Output of a DFT surrogate (not simulated directly)

Formula; Space group; Method; Remark; Result
TeNi₂Rh; P4/mmm, No. 123; ML-r²SCAN; -; plasma frequency 4.3 eV
U2V9Al; Imm2; ML-GGA-PBEsol; -; modulus of rigidity 39 GPa
Cd3BeO4; R-3c; ML-r²SCAN; -; effective hole mass 1.7 m₀
Al0.0625Ga0.9375As0.5625Sb0.4375/InAs on InP(001); -; ML-HSE06 + spin-orbit coupling; this method failed a lab check; Ec(second layer) - Ec(first layer) -0.6 eV
SrTcH₉; P6₃/mmc, No. 194; ML-r²SCAN; -; effective hole mass 1.0 m₀
ML SnO/Pd (100); -; ML-r²SCAN+rVV10 with HSE06 band edges; this method failed a lab check; Schottky barrier Φn 2.1 eV
Cs₂La₆Pu₃SbSe₁₁; P1, No. 1; ML-r²SCAN+rVV10; -; plasma frequency 0.8 eV
ZnPd₂O₂(SeO₄); C2/c, No. 15; ML-r²SCAN+U; -; effective hole mass 2.3 m₀